Within ML-r²SCAN, YMg11Pt (C2/m) is found to have an unscreened plasma frequency of 4.45 eV.
Within ML-r2SCAN+rVV10, RbIn2Sn2 (I4/mmm, #139) is found to have an unscreened plasma frequency of 5.08 eV.
Within ML-r²SCAN, La2ZrCo (Pnma, #62) is found to have an unscreened plasma frequency of 2.07 eV.
HfZr2ZnAl4 (I4/mmm, #139) was studied in ML-r²SCAN, where its unscreened plasma frequency equals 4.50 eV.